Rough figures, taken from calculations and perturbed at random

4H-SiC in P63mc, Mg on Si's site next to Mg on Si's site by approximate HSE06 hybrid DFT (remark: Mg_Si–Mg_Si can rearrange into a lower defect) => transition level above valence band (0/-1) 0.63 eV
β-Ga2O3, carbon-magnesium pair (C_O–Mg_Ga) by approximate HSE06 hybrid DFT => binding energy (positive if they attract) (Fermi level at the conduction band's bottom) -1.57 eV
wurtzite ZnO in P63mc, In on Zn's site next to Mg on Zn's site by approximate HSE06 hybrid DFT => binding energy (positive if they attract) (Fermi level at the conduction band's bottom) -0.09 eV
m-HfO2, sulfur-nitrogen pair (S_O–N_i) by approximate HSE06 hybrid DFT (remark: S_O–N_i(+1) can rearrange into a lower defect; S_O–N_i can rearrange into a lower defect; N_i can rearrange into a lower defect; a level of S_O–N_i may be missing) => binding energy (positive if they attract) (S_O(0) + N_i(+1) → S_O–N_i(+1)) 0.8 eV
monoclinic ZrO2 in P21/c, Sc on Zr's site next to a vacancy of O by approximate HSE06 hybrid DFT => transition level below conduction band (+2/+1) 4.83 eV
cubic Y2O3 in Ia-3, calcium-hydrogen pair (Ca_Y–H_i) by approximate HSE06 hybrid DFT => transition level above valence band (0/-2) 4.17 eV
cubic GaP, cadmium-nitrogen pair (Cd_Ga–N_P) by approximate HSE06 hybrid DFT => binding energy (positive if they attract) (between neutral defects) 0.35 eV
β-Si3N4, interstitial sodium (Na_i) diffusion, 1+ charge state by approximate r2SCAN meta-GGA => migration barrier (along [0 0 1]) 0.02 eV
monoclinic InGaZnO4 in P2/m, hafnium-vacancy pair (Hf_In–V_Zn), modeled as an ordered alloy by approximate HSE06 hybrid DFT (remark: the host may rearrange around Hf_In–v_Zn(+2); a lower state of Hf_In–v_Zn(+2) may be missing; the host may rearrange around v_Zn(+1); a lower state of v_Zn(+1) may be missing) => binding energy (positive if they attract) (Hf_In(+1) + v_Zn(+1) → Hf_In–v_Zn(+2)) -0.54 eV
wurtzite GaN in P63mc, fluorine-iron pair (F_N–Fe_Ga) by approximate HSE06 hybrid DFT => binding energy (positive if they attract) (F_N(+2) + Fe_Ga(-1) → F_N–Fe_Ga(+1)) 2.03 eV
GaSb-I, hydrogen-hydrogen pair (H_i–H_i) by approximate HSE06 hybrid DFT => binding energy (positive if they attract) (Fermi level at mid-gap) 1.84 eV
diamond cubic Si in Fd-3m, sulfur-zinc pair (S_Si–Zn_Si) by approximate HSE06 hybrid DFT => binding energy (positive if they attract) (Fermi level at mid-gap) 2.49 eV
wurtzite AlN, carbon-carbon pair (C_N–C_N) by approximate HSE06 hybrid DFT => binding energy (positive if they attract) (C_N(-1) + C_N(0) → C_N–C_N(-1)) 0.66 eV
alpha-Al2O3, fluorine-yttrium pair (F_O–Y_Al) by approximate HSE06 hybrid DFT => binding energy (positive if they attract) (F_O(+1) + Y_Al(0) → F_O–Y_Al(+1)) 0.15 eV
alpha-quartz SiO2 in P3221, C on O's site next to Zr on Si's site by approximate HSE06 hybrid DFT (remark: C_O–Zr_Si(+2) may not be converged; the host may rearrange around C_O–Zr_Si(+1)) => transition level above valence band (+2/+1) 2.48 eV
rutile TiO2, interstitial silicon (Si_i) diffusion, 4+ charge state by approximate HSE06 hybrid DFT => migration barrier (along [0 0 1]) 0.91 eV